We used a machine-learned model to estimate what the named method would give for every value below; these are not calculations or measurements. Some random noise has been added.

With exchange and correlation described by estimated HSE06, the E_b (neutral defects, > 0 is attractive) for magnesium on the tin site neighboring a sodium interstitial in rutile stannic oxide is about 3.2 eV.
The estimated HSE06 number for the binding energy (cost of moving the two defects far apart, all species neutral) of the nearest-neighbour configuration of an extra N atom on the monolayer and an added Ag atom on top of the layer in 1L MoS<sub>2</sub> is 1.6 eV.
The estimated HSE06 number for the defect binding energy (pair and separate parts all uncharged, positive means bound) of Si at a site normally held by Se adjacent to one F atom in place of a host Se atom in 1L MoSe<sub>2</sub> is 1.4 eV.
If you need the binding energy (positive if they attract) (between neutral defects) for Au on Si's site next to Br on N's site in beta-Si3N4 (P63/m), estimated HSE06 gives about 7.27 eV.
What does estimated HSE06 give for the Eb for neutral pair from neutral constituents (energy cost of separating the pair) of interstitial titanium adjacent to interstitial lithium in α-SnO? about 0.73 eV.
[estimated HSE06] The complex binding energy for neutral pair from neutral constituents (positive means attraction) for the Pd–Al complex (Pd_i–Al_i) in 2H-MoS2 is about 0.95 eV.
The estimated HSE06 result for the association energy for neutral defects (> 0 is attractive) of B on Zn's site next to interstitial O in zinc-blende ZnSe (F-43m) is 2.9 eV.
Turning to the (F_i–Ag_i) defect complex in alpha-quartz silicon dioxide (#154), the estimated HSE06 binding energy (positive if they attract) (between neutral defects) amounts to 5.43 eV.
Checked the estimated HSE06 binding energy (positive if they attract) (between neutral defects) for a pair made of ruthenium in an interstitial position and oxygen-site silicon in rutile GeO₂ and got 3.51 eV.
For the Mnᵢ-Te_O complex in A-lanthanum oxide, the binding energy E_b (positive if bound) for neutral defects at the estimated HSE06 level of theory is 0.2 eV.
Our estimated HSE06 estimate of the binding energy (neutral pair from neutral constituents, isolated defects minus complex) for C on O's site next to interstitial Cu in HfSiO4 (I41/amd) is about 4.61 eV.
The estimated HSE06 number for the E_bind for neutral pair from neutral constituents (energy cost of separating the pair) of the vacancy-Co pair (V(O)–Co(N)) in disilicon dinitride oxide (#36) is 2.3 eV.
What does estimated HSE06 give for the pairing energy (positive means attraction) for neutral defects of interstitial Au next to interstitial Pd in β-Ga2O3 (C2/m)? 2.1 eV.
Based on estimated HSE06, the binding energy (positive if they attract) (between neutral defects) for Zr_Sn-Au_i in tetragonal SnO is estimated at about 0.4 eV.
For the platinum-ruthenium pair (Pt_B–Ruᵢ) in hexagonal BN, the binding energy (positive if they attract) (between neutral defects) at the estimated HSE06 level of theory is about 2.6 eV.
Note that the estimated HSE06 binding energy (positive if they attract) (between neutral defects) for antimony substituting for sulfur paired with the sulfur vacancy in 2H-molybdenum disulfide (P6₃/mmc) is about 0.7 eV.
